Machine-learning estimates, not calculations

{"formula": "polar orthorhombic HfO2", "case": "interstitial nitrogen beside substitutional calcium on the hafnium sublattice", "xc": "ML-HSE06", "remark": "shallow levels aren't counted", "ε(-1/-3) above the valence band maximum [eV]": 3.05}
{"formula": "hexagonal La2O3", "case": "complex of the Si_O substitutional defect and the Ga_La substitutional defect at nearest-neighbour separation", "xc": "estimated HSE06", "binding energy (positive if they attract) (Ga_La(0) + Si_O(+6) → Ga_La–Si_O(+6)) [eV]": 1.71}
{"formula": "HfZrO4", "sg": "Pc", "case": "As on the Zr sublattice directly beside the W-on-Hf substitution, an ordered alloy", "xc": "estimated HSE06", "association energy for As_Zr(-1) + W_Hf(+1) → As_Zr–W_Hf(0) [eV]": 0.55}
{"formula": "SnO2", "case": "Ti on interstitial sites carrying total charge +2, rutile", "xc": "ML-predicted r2SCAN", "diffusion barrier [eV]": 1.08}
{"formula": "β-Si3N4", "case": "one Li atom in place of a host Si atom directly beside La at a site normally held by Si", "xc": "ML-predicted HSE06", "remark": "shallow levels aren't counted", "-1/-2 level relative to the VBM [eV]": 2.18}
{"formula": "β-Ga2O3", "case": "nearest-neighbor pair of a vacancy on the O site and Sb in place of one Ga atom", "xc": "ML-estimated HSE06", "remark": "shallow levels aren't counted", "+4/+2 level relative to the VBM [eV]": 1.5}
{"formula": "quartz (SiO2)", "sg": "P3221", "case": "extra, interstitial copper atom next to a sodium atom at an interstitial site", "xc": "ML-estimated HSE06", "remark": "shallow levels aren't counted", "transition level for +2/0 relative to the VBM [eV]": 4.46}
{"formula": "α-Al2O3", "case": "substitutional boron on the aluminum sublattice paired with iron substituting for aluminum", "xc": "ML-predicted HSE06", "remark": "shallow levels aren't counted", "thermodynamic +1/0 level above the valence band [eV]": 1.37}
{"formula": "zinc-blende ZnTe", "case": "Al in interstitial configuration with charge +1", "xc": "surrogate r2SCAN", "diffusion barrier [eV]": 1}
{"formula": "wurtzite BeO", "sg": "P63mc", "case": "Sb on Be's site next to Sr on Be's site", "xc": "estimated HSE06", "remark": "shallow levels aren't counted", "+1/-1 thermodynamic level (from VBM) [eV]": 6.48}
{"formula": "wurtzite AlN", "case": "Li_Al-Cl_i pair", "xc": "ML-HSE06", "remark": "shallow levels aren't counted", "location of ε(-2/-3) above the valence band edge [eV]": 4.61}
{"formula": "AlAs", "case": "Ca interstitial carrying total charge +2, zinc-blende", "xc": "ML-HSE06", "hopping barrier for long-range diffusion [eV]": 1.55}
{"formula": "SiC", "case": "Bi substituting Si and migrating via a Si vacancy with charge 0, 4H", "xc": "ML-r2SCAN", "energy barrier for diffusion (excluding formation) [eV]": 5.26}
{"formula": "litharge-type SnO", "case": "complex of one F atom in place of a host O atom and substitutional Cl on the O site at nearest-neighbour separation", "xc": "ML-HSE06", "E_B (neutral) [eV]": -0.12}
{"formula": "diamond cubic Si", "sg": "Fd-3m", "case": "vacancy of Si next to interstitial C", "xc": "estimated HSE06", "neutral-state association energy [eV]": 3.23}
{"formula": "cubic BAs", "sg": "F-43m", "case": "nearest-neighbour pair of the V_B defect and Cu at a site normally held by B", "xc": "ML-HSE06", "binding energy of the complex formed via Cu_B(-1) + v_B(0) → Cu_B–v_B(-1) [eV]": 0.99}